Provenance: each value below was estimated by a machine-learned model emulating the named method, and none was calculated or measured. Some random noise has been added.

The surrogate r2SCAN meta-GGA segregation energy (best interface site versus semiconductor bulk, negative values favour pile-up) for the germanium-on-Si substitution in the interfacial region of Pt₂Si/Si(110) (remark: an idealized interface) is 0.0 eV.
Turning to the V₃B₂/Si(001) heterointerface hosting a single aluminum interstitial (remark: an idealized interface), the surrogate r2SCAN meta-GGA dopant segregation energy amounts to -2.3 eV.
[surrogate r2SCAN meta-GGA] The best-site segregation energy for a single fluorine interstitial at the plane of contact between Hf₅Ge₃ and SiGe(001) (remark: an idealized interface) is -1.4 eV.
With the surrogate r2SCAN meta-GGA functional, the segregation energy (energy change on moving the dopant from inside the semiconductor to its most stable interface site) for an interstitial nickel atom at an interface site in the Cr₃Si (A15)/Si(110) stack (remark: an idealized interface) works out to about -1.9 eV.
Here the interfacial segregation energy for the Ga_Ge substitutional defect at the plane of contact between a-Zr₀.₈Sc₀.₂O₁.₉ and Ge(001) (remark: an idealized interface; a learned potential made the glass) is given by surrogate r2SCAN meta-GGA as -0.7 eV.
Surrogate r2SCAN meta-GGA predicts the segregation energy (dopant energy at the best interface site minus that inside the semiconductor) for an extra zirconium atom between lattice sites at the plane of contact between Y₃Ge₅ (AlB2 type with ordered vacancies) and Si(111) (remark: an idealized interface) to be -0.3 eV.
According to surrogate r2SCAN meta-GGA, the interfacial dopant segregation energy for the Be₅Au/Si(110) interface with one gold atom in an interstitial position (remark: an idealized interface) equals -2.4 eV.
